Machine-learning estimates, not calculations

{"compound": "hexagonal Nd(0001) deposited on cubic LaCd(111)", "method": "surrogate r²SCAN+rVV10", "work of separation per unit area [J m-2]": 1.74}
{"compound": "hexagonal Ti2GaN(0001) deposited on tetragonal Ga2Te5(121)", "method": "surrogate r²SCAN+rVV10", "remark": "this method failed a lab check: work of separation", "work of separation per unit area [J m-2]": 3.42}
{"compound": "cubic Ti3AlC(100) deposited on rhombohedral PtCoO2(01-12)", "method": "surrogate r²SCAN+rVV10", "work of separation per unit area [J m-2]": 3.69}
{"compound": "cubic NdCd(110) deposited on tetragonal Cu2CdSnTe4(101)", "method": "surrogate r²SCAN+rVV10", "remark": "this method failed a lab check: work of separation", "work of separation per unit area [J m-2]": 1.7}
{"compound": "orthorhombic FeAl6(001) deposited on cubic PaIr3(110)", "method": "surrogate r²SCAN+rVV10", "work of separation per unit area [J m-2]": 5.25}
{"compound": "monoclinic ZnV2O6(10-1) deposited on cubic RuSi(110)", "method": "surrogate r²SCAN+rVV10", "work of separation per unit area [J m-2]": 1.4}
{"compound": "I4/mcm Fe2B(101) on Cmcm LaRh(010)", "method": "surrogate r²SCAN+rVV10", "work of separation per unit area [J m-2]": 2.55}
{"compound": "cubic AgCl(100) deposited on monoclinic Ga2Se3(010)", "method": "surrogate r²SCAN+rVV10", "work of separation per unit area [J m-2]": 0.68}